Surrogate-model predictions

surrogate r2SCAN+rVV10 predicts that Im-3m Li(100) on Pm-3m SmRh(100) has an interfacial work of separation of 2.63 J m⁻².
surrogate r2SCAN+rVV10 gives a film of Fm-3m Cu(100) on Immm CsS(010) (remark: this method failed a lab check: work of separation) an interfacial work of separation of 0.98 J m⁻².
surrogate r2SCAN+rVV10 predicts that a film of R-3c Ni₃C(01-12) on Fd-3m YNi₂(110) has an interfacial work of separation of 3.99 J m⁻².
surrogate r2SCAN+rVV10 predicts that a film of P6₃/mmc Ta₂AlC(0001) on P4/mmm FePt(100) has an interfacial work of separation of 5.6 J m⁻².